Machine-learning estimates, not calculations

elemental silicon-I, chlorine in an interstitial position neighboring manganese in an interstitial position by ML-predicted DFT-HSE06 → association energy (Cl_i⁰ + Mn_i⁰ -> (Cl_i–Mn_i)⁰, positive means attraction) 1.31 eV
C-type yttrium sesquioxide, silver substitutional on yttrium neighboring hydrogen in an interstitial position by surrogate DFT-HSE06 (remark: shallow levels aren't counted) → (-1/0) acceptor level above the valence band 1.48 eV
zinc-blende gallium monophosphide, interstitial beryllium diffusion, q=+2 by ML-DFT-r2SCAN → migration barrier 0.73 eV
α-quartz silicon(IV) oxide in P3221, carbon substitutional on oxygen neighboring an iron substitutional on silicon by ML-DFT-HSE06 (remark: shallow levels aren't counted) → (-2/-1) double acceptor level above the valence band 6.18 eV